BaFeO2 (space group I-4m2) / ML-r2SCAN+U / birefringence Δn at 589 nm 0.14
Ba3Al2N4 (space group C2/c) / ML-r2SCAN shifted to the HSE06 gap / birefringence Δn at 589 nm 0.13
RbBeH3 (space group C2/m) / ML-r2SCAN shifted to the HSE06 gap / birefringence Δn at 589 nm 0.03
As<sub>3</sub>H<sub>11</sub>O<sub>4</sub>Si<sub>10</sub> (space group P-1) / ML-r2SCAN+rVV10 shifted to the HSE06 gap / birefringence Δn at 589 nm 0.19
C16H8Br2Pd4N2 (space group Cc) / ML-r2SCAN+rVV10 shifted to the HSE06 gap / birefringence Δn at 589 nm 0.5
AlCs<sub>2</sub>F<sub>4</sub>H (space group P1) / ML-r2SCAN shifted to the HSE06 gap / birefringence Δn at 589 nm 0.014
IrO<sub>8</sub>VY<sub>2</sub> (space group I-4m2) / ML-r2SCAN shifted to the HSE06 gap / birefringence Δn at 589 nm 0.6
Dy<sub>2</sub>GeN<sub>2</sub>O<sub>2</sub> (space group P-3m1) / ML-r2SCAN shifted to the HSE06 gap / birefringence Δn at 589 nm 0.08
NdMoReO8 (space group P21/c) / ML-r2SCAN shifted to the HSE06 gap / birefringence Δn at 589 nm 0.023
O<sub>3</sub>SnZn<sub>2</sub> (space group Cc) / ML-r2SCAN shifted to the HSE06 gap / birefringence Δn at 589 nm 0.18
Ba<sub>2</sub>Bi<sub>7</sub>K<sub>16</sub>La<sub>7</sub>Te<sub>31</sub> (space group P2/m) / ML-r2SCAN shifted to the HSE06 gap with spin–orbit coupling / birefringence Δn at 589 nm 0.7
I<sub>2</sub>KLi (space group Cmcm) / ML-r2SCAN+rVV10 shifted to the HSE06 gap / birefringence Δn at 589 nm 0.009
Ra3Ge2O7 (space group P3m1) / ML-r2SCAN shifted to the HSE06 gap / birefringence Δn at 589 nm 0.022
Cl<sub>3</sub>I<sub>3</sub>Sn<sub>2</sub>Sr<sub>4</sub> (space group P1) / ML-r2SCAN+rVV10 shifted to the HSE06 gap / birefringence Δn at 589 nm 0.9
Mn2W3O8 (space group P63mc) / ML-r2SCAN+U shifted to the HSE06 gap / birefringence Δn at 589 nm 0.4
SSe<sub>3</sub>Zn<sub>4</sub> (space group R3m) / ML-r2SCAN shifted to the HSE06 gap / birefringence Δn at 589 nm 0.008
AlBaGe<sub>4</sub>O<sub>13</sub>P (space group P1) / ML-r2SCAN shifted to the HSE06 gap / birefringence Δn at 589 nm 0.024
Cs<sub>3</sub>RbS<sub>2</sub> (space group R-3c) / ML-r2SCAN+rVV10 shifted to the HSE06 gap / birefringence Δn at 589 nm 0.017
Fe<sub>11</sub>O<sub>24</sub>Sb<sub>3</sub> (space group P1) / ML-r2SCAN shifted to the HSE06 gap / birefringence Δn at 589 nm 0.07
CaO<sub>5</sub>Sc<sub>2</sub>Zn (space group P1) / ML-r2SCAN shifted to the HSE06 gap / birefringence Δn at 589 nm 0.03
BaLa<sub>2</sub>O<sub>7</sub>U (space group P2<sub>1</sub>/c) / ML-r2SCAN shifted to the HSE06 gap / birefringence Δn at 589 nm 0.04
O<sub>23</sub>Si<sub>6</sub>Sr<sub>3</sub>Zn<sub>6</sub>Zr (space group P-1) / ML-r2SCAN shifted to the HSE06 gap / birefringence Δn at 589 nm 0.024
Cd<sub>4</sub>Na<sub>5</sub>O<sub>10</sub>Re (space group C2/m) / ML-r2SCAN+rVV10 shifted to the HSE06 gap / birefringence Δn at 589 nm 0.18
BeO<sub>8</sub>Sb<sub>4</sub> (space group P-1) / ML-r2SCAN shifted to the HSE06 gap / birefringence Δn at 589 nm 0.13
GaLuMg<sub>3</sub>P<sub>4</sub> (space group I4mm) / ML-r2SCAN shifted to the HSE06 gap / birefringence Δn at 589 nm 0.16
CrNi<sub>2</sub>O<sub>24</sub>P<sub>6</sub>Pa<sub>3</sub> (space group P1) / ML-r2SCAN+U shifted to the HSE06 gap / birefringence Δn at 589 nm 0.07
F<sub>6</sub>GaRbSn (space group P3) / ML-r2SCAN shifted to the HSE06 gap / birefringence Δn at 589 nm 0.06
ClPuSe (space group Pmmn) / ML-r2SCAN+rVV10 shifted to the HSE06 gap / birefringence Δn at 589 nm 0.4
H<sub>8</sub>OP<sub>6</sub>Si<sub>5</sub> (space group P-1) / ML-r2SCAN+rVV10 shifted to the HSE06 gap / birefringence Δn at 589 nm 0.22
Ca<sub>2</sub>N<sub>4</sub>SrW (space group Pmn2<sub>1</sub>) / ML-r2SCAN shifted to the HSE06 gap / birefringence Δn at 589 nm 0.03
Fe<sub>2</sub>Ho<sub>2</sub>O<sub>7</sub>Sr (space group P4<sub>2</sub>/mnm) / ML-r2SCAN+U shifted to the HSE06 gap / birefringence Δn at 589 nm 0.021
B<sub>6</sub>F<sub>28</sub>HgNi<sub>4</sub> (space group P-62c) / ML-r2SCAN+U shifted to the HSE06 gap / birefringence Δn at 589 nm 0.012